compound & method & remark & work of separation [J/m^2] \\
\hline
VC(001)/Pt(111) interface & ML-r2SCAN+rVV10 & this method failed a lab check & 3.0 \\
Sb(0001) on PbO(001) (litharge structure) & ML-r2SCAN+rVV10 & this method failed a lab check & 0.3 \\
LiF(110)/Ta(110) interface & ML-r2SCAN+rVV10 & this method failed a lab check & 0.8 \\
Si-terminated W$_5$Si$_3$(110)/NiAl(110) interface & ML-r2SCAN+rVV10 & this method failed a lab check & 2.9 \\
Al(111) on RhSi(001) (FeSi structure) & ML-r2SCAN+rVV10 & this method failed a lab check & 2.4 \\
N-terminated tungsten carbide-structured TaN(10$\bar{1}$2)/AgMg(110) interface & ML-r2SCAN+rVV10 & this method failed a lab check & 1.7 \\
Al(001) on ZrN(001) (rock salt structure) & ML-r2SCAN+rVV10 & this method failed a lab check & 1.8 \\
HfGeO$_4$(001)/Bi(0001) interface & ML-r2SCAN+rVV10 & this method failed a lab check & 0.3 \\
YTaO$_4$(010)/Sb(0001) interface & ML-r2SCAN+rVV10 & this method failed a lab check & 0.3 \\
B-terminated ReB$_2$(0001)/Mo(110) interface & ML-r2SCAN+rVV10 & this method failed a lab check & 4.8 \\
Sr-terminated SrHfO$_3$(101)/Cr(110) interface & ML-r2SCAN+rVV10 & this method failed a lab check & 1.3 \\
Sb$_2$O$_3$(100)/Sn(100) interface & ML-r2SCAN+rVV10 & this method failed a lab check & 0.2 \\
Ru(0001) on SiO2(101) (α-cristobalite structure) & ML-r2SCAN+rVV10 & this method failed a lab check & 0.4 \\
Si$_2$N$_2$O(010)/Ce(001) interface & ML-r2SCAN+rVV10 & this method failed a lab check & 2.8 \\
BaO(001)/Ca(111) interface & ML-r2SCAN+rVV10 & this method failed a lab check & 0.7 \\
Mo-terminated MoC(0001)/Rh(111) interface & ML-r2SCAN+rVV10 & this method failed a lab check & 5.7 \\
CoAl(110) on SrO-ended SrTiO3(001) (cubic perovskite structure) & ML-r2SCAN+rVV10 & this method failed a lab check & 0.9 \\
Ta$_2$C(01$\bar{1}$1)/K(110) interface & ML-r2SCAN+rVV10 & this method failed a lab check & 0.9 \\
Pt(001) on Mo2C(111) (ζ-Fe2N structure) & ML-r2SCAN+rVV10 & this method failed a lab check & 4.4 \\
Mo(110) on RhSi(110) (FeSi structure) & ML-r2SCAN+rVV10 & this method failed a lab check & 4.1 \\
TaSi$_2$(11$\bar{2}$1)/W(110) interface & ML-r2SCAN+rVV10 & this method failed a lab check & 4.8 \\
Pd-terminated PdCoO$_2$(0001)/In(101) interface & ML-r2SCAN+rVV10 & this method failed a lab check & 3.7 \\
Pt$_2$Si(112)/Ir(001) interface & ML-r2SCAN+rVV10 & this method failed a lab check & 4.2 \\
Ca-terminated CaSnO$_3$(010)/Li(110) interface & ML-r2SCAN+rVV10 & this method failed a lab check & 1.1 \\